hexagonal MoC (10-10) on hexagonal InN (10-10)
functional: ML-r²SCAN+rVV10 with HSE06 band edges
remark: this method failed a lab check
Schottky barrier Φn: -0.76 eV

Mg2RhPdTaO8 [No. 5], (100) slab
functional: ML-DFT (r2SCAN)
E_vac − E_VBM: 5.23 eV

Mg3GePb2O9 [Cm]
functional: ML-r²SCAN, quasi-harmonic to first order
αV/3 at 300 K (r2SCAN): 7.2 ppm/°C

hexagonal ZrB2 (10-11) on paraelectric BaAl2O4 (0001)
functional: ML-r²SCAN+rVV10 with HSE06 band edges
remark: this method failed a lab check
Schottky barrier Φn: 1.46 eV

Sr2Ag2SnS5 [C2/m]
functional: ML-DFT (r2SCAN)
optical permittivity ε_opt: 7.32

Au2Zn2Ga3 [Cmcm], (010) surface
functional: ML-DFT (r2SCAN)
vacuum work function: 4.51 eV

Y (0001) contact to ML PtS2
functional: ML-r²SCAN+rVV10 with HSE06 band edges
remark: this method failed a lab check
Schottky barrier Φn: 1.57 eV

SrCa6Zn10Pd2Au10 [No. 3]
functional: ML-DFT (r2SCAN)
shear modulus of elasticity: 21.2 GPa

HgGa4Sb4S [No. 160], (11-20) slab
functional: ML-r²SCAN+rVV10
surface energy γ: 0.58 J m-2

tetragonal SnO (001)/cubic ZnSe (110)
functional: ML-r²SCAN+rVV10 with HSE06 band edges
band offset VBM(SnO) − VBM(ZnSe): 1.06 eV

Ge12H12HoNaS12 [No. 20]
functional: ML-r²SCAN+rVV10
mh*: 1.89 m_e

Se-Ga glass (13 at.% Ga, balance Se)
functional: ML-hybrid DFT (HSE06)
remark: a learned potential made the glass
predicted energy gap excluding band tails: 1.90 eV

La2W3O12 (lanthanum(III) tungstate) [No. 113], (001) slab, from the bulk band edges
functional: ML-hybrid DFT (HSE06)
E_vac − E_VBM: 9.79 eV

Al0.25Ga0.75As0.125P0.875/CdS1−xTex (x = 0.1875), coherently strained to (001)-oriented GaP
functional: ML-HSE06 with spin–orbit coupling
remark: this method failed a lab check
band offset VBM(Al0.25Ga0.75As0.125P0.875) − VBM(CdS0.8125Te0.1875): 0.03 eV

La4SnGeTe2 [No. 10]
functional: ML-r²SCAN+rVV10
Drude plasma energy ħΩ_p: 1.22 eV

La8Zn21Cu7Rh4 [No. 70]
functional: ML-DFT (r2SCAN)
Drude plasma energy ħΩ_p: 2.60 eV

Cs3Ag2PtF9 [No. 164]
functional: ML-DFT (r2SCAN)
electron effective mass: 1.28 m_e

Cd2V2O7 (cadmium pyrovanadate) [No. 2], (010) slab, from the bulk band edges
functional: ML-DFT (r2SCAN)
E_vac − E_VBM: 7.54 eV

Zr2Ga on AlP (001)
functional: ML-DFT (r2SCAN)
interfacial energy γ: -0.02 J m-2

Cu3Bi [Pmmn]
functional: ML-DFT (r2SCAN)
predicted band-gap energy: 0.00 eV

Al28.8Sr13Si4.6O29.4N24.1 glass
functional: ML-r²SCAN+rVV10
remark: a learned potential made the glass
formation energy per atom: -2.33 eV per atom

GdAuTeO6 [P-31c], (10-12) surface, from the bulk band edges
functional: ML-DFT (r2SCAN)
E_vac − E_VBM: 7.05 eV

CaPd2B [No. 180]
functional: ML-DFT (r2SCAN)
bulk modulus B: 111 GPa

Au(111) on Li2CO3(001) (zabuyelite structure)
functional: ML-r²SCAN+rVV10
remark: this method failed a lab check
work of separation (WoS): 0.42 J m-2

ZnGa2TeP4 [No. 121]
functional: ML-DFT (r2SCAN)
static dielectric constant ε0: 13.4

TiPd2Zn [No. 123], neutral V_Zn, Zn-rich
functional: ML-DFT (r2SCAN)
formation energy E_f: 1.68 eV

Al38.1Y2.9O54.3N4.7 glass
functional: ML-DFT (r2SCAN)
remark: a learned potential made the glass
low-frequency dielectric constant: 9.4

ScCoGa [Pnma]
functional: ML-DFT (r2SCAN)
Drude plasma energy ħΩ_p: 2.27 eV

cubic BaF2 (111) on a palmierite-type Sr3V2O8 (0001) substrate
functional: ML-r²SCAN+rVV10
remark: this method failed a lab check
work of interfacial separation: 0.64 J m-2

SmTaB4 [No. 55]
functional: ML-r²SCAN+rVV10
bulk modulus B: 212 GPa

Mg5Cd9Cu6O20 [P2/m], carriers: holes
functional: ML-HSE06 with spin-orbit coupling where it matters, averaged at 300 K, over all directions
average effective mass of holes with the HSE06 hybrid functional: 1.59 m_e

Sr2CoO2H2 [No. 139]
functional: ML-r²SCAN+U and HSE06
static dielectric constant ε0: 13.0